Estimated by a model fitted to DFT

Q: What does ML-r2SCAN+rVV10 give for the LaH2(111) [Fm-3m]/AlP(110) [F-43m] interface (remark: this method failed a lab check: work of separation)?
A: The work of separation is 1.3 J/m².

Task: estimate the ML-r2SCAN+rVV10 result for YSi(111) (CrB type) covered by Zr(0001) (remark: this method has passed no lab check, and failed one on pairs that react).
Answer: work of separation 2.7 J/m²

Q: What does ML-r2SCAN+rVV10 give for the Hf3Al3C5(0001) [P6_3/mmc]/SrCN2(01-12) [R-3m] interface (remark: this method failed a lab check: work of separation)?
A: The work of separation is 1.3 J/m².

Task: estimate the ML-r2SCAN+rVV10 result for the YH2(110) [Fm-3m]/Ba3MgNb2O9(11-20) [P-3m1] interface (remark: this method failed a lab check: work of separation).
Answer: work of separation 1.5 J/m²